Machine-learning estimates, not calculations

According to ML-estimated r2SCAN+rVV10, cubic dititanium carbide (100) on orthorhombic titanium digermanide (010) has a work of separation of 2.6 J/m².

According to ML-estimated r2SCAN+rVV10, R-3m Bi(01-15) on I4/mmm Ba2ZrO4(001) (remark: this method failed a lab check: work of separation) has a work of separation of 0.41 J/m².

At the ML-estimated r2SCAN+rVV10 level, PbFCl-type barium hydride chloride (001) on cubic germanium (100) shows a work of separation of 0.37 J/m².

At the ML-estimated r2SCAN+rVV10 level, rock-salt thorium monoselenide (100) on hexagonal tungsten mononitride (0001) shows a work of separation of 4.58 J/m².